* hexagonal Cs3Bi7O9Te3 (space group P63cm), Te vacancy migration, ion charge: 2, path: the easiest: ML-r²SCAN on a learned potential's paths E_mig 1.04 eV
* non-crystalline Zr0.64Al0.2Hf0.16O1.9: ML-r²SCAN+rVV10 (remark: a learned potential made the glass) Young's modulus 144 GPa
* orthorhombic Hf4RuN2 (space group Cmcm): ML-r2SCAN Drude plasma frequency 3.31 eV
* La2YAuTe5 (space group Cmc21), (110) surface: ML-RPBE DFT-RPBE adsorption energy E_ads of H 0.48 eV
* hexagonal La2Ir2Te (space group P63/mmc): ML-r²SCAN+rVV10 formation energy -1.13 eV per atom
* triclinic Nb2CrO8 (space group P1), O-site vacancy, growth conditions most conducive to defect formation: ML-r²SCAN with HSE06 band edges (remark: further charges may be stable) defect formation energy E^f for a mid-gap Fermi level -0.44 eV
* tetragonal NiRh4Ga5 (space group P4/mmm), Rh–Ni antisite pair, charge: 0: ML-r2SCAN E_f (close antisite pair) 0.16 eV
* non-crystalline Sb0.59S0.26Ge0.08Te0.07: ML-r²SCAN+rVV10 (remark: a learned potential made the glass) Young's modulus 27.6 GPa